Estimated by a model fitted to DFT

Calculations on Y substituting for Al paired with a Ni atom at an interstitial site in wurtzite AlN [P63mc] with ML-estimated HSE06 yield a binding energy at E_F = the valence band's top of 0.22 eV.